Within ML-PBEsol + spin-orbit coupling, AlAuSn (F-43m) is found to have a ρ(300 K) of 12.6 micro-ohm cm.

hexagonal SrLaIn4 (#187) was studied in ML-r²SCAN, where its ρ(300 K) equals 48 micro-ohm cm.

tetragonal CaY3Pd4 (#123) was studied in ML-r²SCAN, where its ρ(300 K) equals 11.6 micro-ohm cm.

Within ML-PBEsol + spin-orbit coupling, orthorhombic BaAu3Ga3 (#59) is found to have a ρ(300 K) of 42.0 micro-ohm cm.